Estimates, from a fitted model

Each compound, then its ML-estimated electrical resistivity ρ [μΩ-cm]
Dy₂MgSi is 110
CePtIn₃.₇₇Zn₀.₂₃ is 43
SmRh₃C is 68
NdNiPO is 410
LaSb₂As is 90
HoB₂Pd₂C is 90
Ba₃PbN is 440
Nd₀.₅Y₀.₅ is 74
ZrGaBi₂ is 60
As₀.₁₇Te₀.₈₃ is 77
tetragonal NdAl₁.₆₄P₀.₃₆ (space group I4₁/amd) is 61
K3Ge11 is 44
Ge₂NdPt is 60
ErB2Os3 is 120
Ga0.75Zn0.25 is 14
Al₃Ir is 120
NaAl₀.₉₉Ga₀.₀₁Si is 1900
CrPtAl is 90
PrIn₃Si is 43
Pt₃C is 59
EuBiCo is 190
Gd3FeNi is 190
hexagonal Ni₀.₁₃Fe₁.₈₇As (space group P-62m) is 410
Ce2CoGe2B9 is 66